Note: every value here is a machine-learned estimate of the named method's result; none was calculated or measured. Some random noise has been added.

The value we adopt for the ML-estimated HSE06 pair binding energy (energy cost of separating the pair) for neutral defects of the Na_La–B_i center in A-La2O3 is 6.7 eV.
Next is a defect pair of interstitial fluorine and a platinum atom occupying a cerium lattice site (Fᵢ–Pt_Ce) in ceria (ceric oxide) (No. 225), where ML-estimated HSE06 puts the pair binding energy for neutral defects (positive if bound) at 0.5 eV.
ML-estimated HSE06 puts the binding energy (positive if they attract) (between neutral defects) for a pair made of vanadium in an interstitial position and As incorporated on the C sublattice in 4H-CSi (P6<sub>3</sub>mc) at 0.3 eV.
For the Cl–Cu complex (Cl_P–Cu_i) in 3C-GaP, ML-estimated HSE06 gives the binding energy (positive if they attract) (between neutral defects) as 0.6 eV.
Our ML-estimated HSE06 estimate of the binding energy for neutral pair from neutral constituents (energy cost of separating the pair) for N on Te's site next to Pd on Zn's site in ZnTe (F-43m) is about 1.1 eV.
Using ML-estimated HSE06, we find that the association energy for neutral defects (positive means attraction) for a chlorine–arsenic defect pair (Cl(N)–As(N)) in h-BN (P6₃/mmc, no. 194) is 1.5 eV.
The table lists the ML-estimated HSE06 binding energy Eb (positive if bound) for neutral pair from neutral constituents for a carbon interstitial next to barium incorporated on the zirconium sublattice in monoclinic ZrO2 as 2.9 eV.
Within ML-estimated HSE06, the complex binding energy for neutral pair from neutral constituents (positive means attraction) for F incorporated on the O sublattice adjacent to Cu incorporated on the Ga sublattice in monoclinic gallium oxide comes to about 2.8 eV.
For a single Co adatom immediately neighbouring the Cl_Se substitutional defect in tungsten diselenide monolayer, the pair binding energy (energy of the isolated neutral defects minus that of the neutral pair) expected from ML-estimated HSE06 is about 1.86 eV.
Result for a complex of P on the N site and Br on the N site in alpha-gallium(III) nitride, ML-estimated HSE06 level, binding energy of the complex (neutral pair from neutral constituents, energy released on pairing): about 0.4 eV.
Entry for the Sc interstitial neighboring the Ni interstitial (Sc_i–Ni_i) in rutile TiO2 (#136): ML-estimated HSE06 pairing energy (neutral defects, > 0 is attractive) = about -0.3 eV.
Property: defect-defect binding energy; system: a defect pair in molybdenum diselenide monolayer with a single N atom replacing Se next to Sb at a site normally held by Se (remark: all defects neutral); ML-estimated HSE06 value: about 0.9 eV.
Result for Bi on Ga's site next to interstitial Ru in zinc-blende GaAs (F-43m), ML-estimated HSE06 level, complex binding energy (energy cost of separating the pair) for neutral defects: 0.7 eV.
ML-estimated HSE06 | Ni on Ga's site next to interstitial Fe in zinc-blende GaAs (F-43m) | Eb for neutral defects (> 0 is attractive) | 1.17 eV
Question: For N on O's site next to Sb on O's site in MgO (Fm-3m), what is the binding energy of the complex (energy cost of separating the pair) for neutral pair from neutral constituents in ML-estimated HSE06? Answer: 0.81 eV.
With ML-estimated HSE06, the pair binding energy (neutral pair from neutral constituents, positive means attraction) for a Sb–Pt defect pair (Sb(Ge)–Pt(Ge)) in rutile GeO2 (P4_2/mnm, no. 136) is 2.7 eV.
